Surrogate-model predictions

According to ML-DFT-HSE06, a gallium substitutional on zirconium paired with a sulfur substitutional on oxygen (Ga_Zr–S_O) in monoclinic ZrO₂ (P2₁/c, No. 14) has a binding energy for neutral pair from neutral constituents (positive means attraction) of 2.19 eV. According to ML-predicted DFT-HSE06, an aluminum substitutional on silicon paired with an oxygen substitutional on nitrogen (Al_Si–O_N) in beta-Si₃N₄ has a binding energy for Al_Si′ + O_N• → (Al_Si–O_N)× (positive means attraction) of 1.3 eV. At the surrogate DFT-HSE06 level, a molybdenum substitutional on zinc paired with a scandium substitutional on zinc (Mo_Zn–Sc_Zn) in zinc-blende ZnS shows a binding energy for Mo_Zn• + Sc_Zn• → (Mo_Zn–Sc_Zn)•• (positive means attraction) of -0.22 eV. According to ML-DFT-HSE06, a strontium substitutional on gallium paired with a strontium substitutional on gallium (Sr_Ga–Sr_Ga) in CuAu-type InGaAs₂ (an ordered alloy) has a binding energy for Sr_Ga′ + Sr_Ga× → (Sr_Ga–Sr_Ga)′ (positive means attraction) of 0.07 eV. At the surrogate DFT-HSE06 level, a tin substitutional on silicon paired with a silicon vacancy (Sn_Si–V_Si) in sinoite (Si₂N₂O) shows a binding energy for Sn_Si× + V_Si′ → (Sn_Si–V_Si)′ (positive means attraction) of 1.38 eV. According to ML-predicted DFT-HSE06, an arsenic substitutional on phosphorus paired with a zirconium substitutional on gallium (As_P–Zr_Ga) in GaP has a binding energy for neutral pair from neutral constituents (positive means attraction) of 0.14 eV. At the ML-predicted DFT-HSE06 level, a chlorine substitutional on nitrogen paired with a magnesium substitutional on aluminum (Cl_N–Mg_Al) in AlN shows a binding energy for E_F at midgap (positive means attraction) of 1.54 eV. According to estimated DFT-HSE06, hafnium on the oxygen site paired with interstitial potassium (Hf_O–Kᵢ) in ferroelectric orthorhombic HfO₂ has a binding energy for Hf_O′′ + Kᵢ• → (Hf_O–Kᵢ)′ (positive means attraction) of 0.88 eV. According to ML-estimated DFT-HSE06, a potassium substitutional on hafnium paired with a hafnium vacancy (K_Hf–V_Hf) in HfZrO₄ (Pc, No. 7) (an ordered alloy) has a binding energy for K_Hf′′′ + V_Hf′′′′ → (K_Hf–V_Hf)′′′′′′′ (positive means attraction) of -0.92 eV. According to ML-DFT-HSE06, interstitial Ga next to interstitial Li in wurtzite GaN (P63mc) has a binding energy for neutral pair from neutral constituents (positive means attraction) of 0.39 eV. At the estimated DFT-HSE06 level, a nickel substitutional on boron paired with a tungsten substitutional on boron (Ni_B–W_B) in hexagonal BN shows a binding energy for neutral pair from neutral constituents (positive means attraction) of 3.58 eV. According to surrogate DFT-HSE06, a rhenium substitutional on hafnium paired with a scandium substitutional on silicon (Re_Hf–Sc_Si) in zircon-type HfSiO₄ has a binding energy for E_F at the CBM (positive means attraction) of -0.97 eV. According to ML-predicted DFT-HSE06, a tantalum substitutional on carbon paired with interstitial hydrogen (Ta_C–Hᵢ) in 4H-SiC has a binding energy for Ta_C• + Hᵢ• → (Ta_C–Hᵢ)•• (positive means attraction) of 0.4 eV. At the estimated DFT-HSE06 level, a beryllium substitutional on gallium paired with a lutetium substitutional on gallium (Be_Ga–Lu_Ga) in GaAs shows a binding energy for neutral pair from neutral constituents (positive means attraction) of 0.1 eV. At the ML-estimated DFT-HSE06 level, a silicon substitutional on gallium paired with a tantalum substitutional on gallium (Si_Ga–Ta_Ga) in InGaZnO₄ (P2/m, No. 10) (an ordered alloy) shows a binding energy for E_F at midgap (positive means attraction) of -0.41 eV. According to estimated DFT-HSE06, F on O's site next to W on Si's site in ZrSiO4 (I41/amd) has a binding energy for F_O′ + W_Si′ → (F_O–W_Si)′′ (positive means attraction) of 1.27 eV. According to ML-estimated DFT-HSE06, a gallium substitutional on germanium paired with a magnesium substitutional on germanium (Ga_Ge–Mg_Ge) in rutile GeO₂ (P4₂/mnm, No. 136) has a binding energy for Ga_Ge′ + Mg_Ge′ → (Ga_Ge–Mg_Ge)′′ (positive means attraction) of -0.15 eV. At the ML-estimated DFT-HSE06 level, a molybdenum substitutional on gallium paired with a nitrogen substitutional on oxygen (Mo_Ga–N_O) in beta-Ga₂O₃ (C2/m, No. 12) shows a binding energy for Mo_Ga•• + N_O× → (Mo_Ga–N_O)•• (positive means attraction) of 1.14 eV. According to surrogate DFT-HSE06, an oxygen substitutional on sulfur paired with interstitial nitrogen (O_S–Nᵢ) in 2H-MoS₂ has a binding energy for E_F at the VBM (positive means attraction) of 0.61 eV. According to ML-DFT-HSE06, N on O's site next to S on O's site in cubic Sc2O3 (Ia-3) has a binding energy for N_O′ + S_O× → (N_O–S_O)′ (positive means attraction) of 0.08 eV. At the ML-DFT-HSE06 level, substitutional chlorine paired with interstitial oxygen (Cl_C–Oᵢ) in cubic diamond (C) shows a binding energy for Cl_C••• + Oᵢ× → (Cl_C–Oᵢ)••• (positive means attraction) of 1.19 eV. At the surrogate DFT-HSE06 level, Ag on Si's site next to Sb on Si's site in diamond cubic Si (Fd-3m) shows a binding energy for Ag_Si′′ + Sb_Si• → (Ag_Si–Sb_Si)′ (positive means attraction) of 1.09 eV. According to surrogate DFT-HSE06, substitutional nitrogen paired with substitutional phosphorus (N_Ge–P_Ge) in Ge has a binding energy for N_Ge′ + P_Ge• → (N_Ge–P_Ge)× (positive means attraction) of 1.1 eV. According to ML-estimated DFT-HSE06, a copper substitutional on zinc paired with interstitial iron (Cu_Zn–Feᵢ) in ZnO has a binding energy for neutral pair from neutral constituents (positive means attraction) of 1.11 eV. At the ML-DFT-HSE06 level, a sulfur substitutional on germanium paired with a germanium vacancy (S_Ge–V_Ge) in zinc-blende SiGe (F-43m, No. 216) (an ordered alloy) shows a binding energy for E_F at the VBM (positive means attraction) of 0.74 eV. According to ML-DFT-HSE06, a calcium substitutional on indium paired with a chlorine substitutional on oxygen (Ca_In–Cl_O) in c-In₂O₃ has a binding energy for E_F at the CBM (positive means attraction) of 0.6 eV. At the estimated DFT-HSE06 level, a hafnium substitutional on boron paired with interstitial carbon (Hf_B–Cᵢ) in cubic BAs (F-43m, No. 216) shows a binding energy for E_F at midgap (positive means attraction) of 0.47 eV. According to ML-estimated DFT-HSE06, a scandium substitutional on beryllium paired with a silicon substitutional on beryllium (Sc_Be–Si_Be) in wurtzite BeO has a binding energy for Sc_Be• + Si_Be•• → (Sc_Be–Si_Be)••• (positive means attraction) of -1.46 eV. At the estimated DFT-HSE06 level, a chlorine substitutional on oxygen paired with a gallium substitutional on aluminum (Cl_O–Ga_Al) in θ-Al₂O₃ shows a binding energy for E_F at the VBM (positive means attraction) of 0.15 eV. At the ML-DFT-HSE06 level, a niobium substitutional on tungsten paired with a tantalum substitutional on tungsten (Nb_W–Ta_W) in tungstenite (WS₂) (P6₃/mmc, No. 194) shows a binding energy for neutral pair from neutral constituents (positive means attraction) of -0.29 eV. According to estimated DFT-HSE06, an arsenic substitutional on lanthanum paired with interstitial potassium (As_La–Kᵢ) in hexagonal La₂O₃ (P-3m1, No. 164) has a binding energy for As_La′′′′ + Kᵢ• → (As_La–Kᵢ)′′′ (positive means attraction) of 1.34 eV. According to ML-DFT-HSE06, a zinc substitutional on aluminum paired with a zinc substitutional on aluminum (Zn_Al–Zn_Al) in rhombohedral LaAlO₃ has a binding energy for neutral pair from neutral constituents (positive means attraction) of 0.49 eV.